Estimates, from a fitted model

ML-estimated heat of formation [eV per atom]
ZrF2 = -3.28
NaH2ClO = -1.46
cubic Dy6Zr23 (Fm-3m, cubic) = -0.04
Nd5Sb3 = -1.13
Cd4Al6SeO12 = -2.62
Sr2W3O8 = -2.54
Mo2Se3 = -0.63
Ni1.1Rh0.9 = 0.00